Estimates, from a fitted model

ML-estimated total thermal conductivity [YNiGa] = 14.3 W/(m K)

ML-estimated total thermal conductivity [Al0.4In0.6As] = 8.9 W/(m K)

ML-estimated total thermal conductivity [V4CoS8] = 2.47 W/(m K)

ML-estimated total thermal conductivity [Li8Al2O7] = 6.9 W/(m K)

ML-estimated total thermal conductivity [KGdMo5P6O29] = 4.74 W/(m K)

ML-estimated total thermal conductivity [Cs9Si6W3N17] = 3.98 W/(m K)

ML-estimated total thermal conductivity [HfBeBi] = 8.6 W/(m K)